Fd-3m TiW(110) [bcc (110)] on Pm-3m Sr3BiN(110) by ML-r2SCAN+rVV10 => d$_{min}$ (film–substrate) 2.7 angstrom
Cu$_{2}$ZnSnSe$_{2}$S$_{2}$ in Fmm2, T = 300 K by ML-r²SCAN => percent of heat-carrying phonon scattering due to four-phonon processes 16
BaCaMgNiP$_{4}$Ru$_{2}$ in Pmmn by ML-r²SCAN => v$_{l}$ 5.2 km/s
C2H14CuF8Br2O4Hf2 in P-1 by ML-r2SCAN+U+rVV10 shifted to the HSE06 gap => direct contribution to the absorption coefficient at 589 nm 0 per μm
MoGa$_{31}$Sn$_{7}$Sb$_{16}$S$_{8}$Se in Cm by ML-r2SCAN+rVV10 => density ρ 5.3 g/cm³
K(NH$_{3}$)OH in I$\bar{4}$m2 by ML-r2SCAN+rVV10 shifted to the HSE06 gap => direct absorption onset at α = 1 μm⁻¹ 6.0 eV
ZrAlNi4 in F-43m by ML-r²SCAN => imaginary part of the interband dielectric function at 3 eV 16
ZnGeSeO$_{6}$ in P312 by ML-r²SCAN => phonon contribution to the static permittivity 9
NaZnVO$_{4}$ in Cmcm by ML-r²SCAN => F$_{vib}$(298 K) 33 meV/atom
La$_{2}$PtAs in P6$_{3}$/mmc by ML-r2SCAN+rVV10 => imaginary part of the interband dielectric function at 1.25 eV 7
IrVO$_{4}$ in C2/c by ML-r²SCAN => μ$_{0M}$ 0.00 T
AgRu$_{2}$Bi$_{2}$ in P4/mbm by ML-r²SCAN => optical absorption per unit volume of a small spherical particle in water between 400 and 700 nm 12 μm²/μm³
CaPtAsO$_{6}$ in P312 by ML-r²SCAN => imaginary part of the interband dielectric function at 0.75 eV 4.5
B19 MoPt by ML-r²SCAN => widest phononic band gap 0 cm⁻¹
SrHf2Zn2Fe4Mo2 in I4/mmm by ML-r²SCAN => modulus of elasticity in tension 114 GPa
HfTa$_{5}$Mo$_{6}$ in Cmmm by ML-r²SCAN => density ρ 14 g/cm³
HfMg in P4/nmm by ML-r²SCAN => max. plasma freq. 4.5 eV
MgNi$_{2}$Se$_{3}$O$_{3}$ in P31m by ML-r²SCAN => imaginary part of the interband dielectric function at 0.75 eV 17
Hf3TeO4I2 in R3 by ML-r2SCAN+SOC => SOC-induced spin-splitting parameter α (conduction band) 0.350 eV Å
SrAl5Zn10Ag2Pt12 in P4mm by ML-r²SCAN => optical absorption per unit volume of a small spherical particle in water between 400 and 700 nm 22 μm²/μm³
LiPTeO5 in P-1 by ML-HSE => predicted smallest same-k valence-to-conduction gap with SOC 5.3 eV
ZnAuF$_{7}$ in Pmma by ML-r2SCAN+rVV10 => F$_{vib}$(100 K) 50 meV/atom
LaNi2Ga2 in I4/mmm by ML-r²SCAN => mean ε2 over 800–2500 nm (interband only, no Drude term) 32
LaAgSeS in R$\bar{3}$m by ML-r²SCAN => r2SCAN gap without SOC 2.0 eV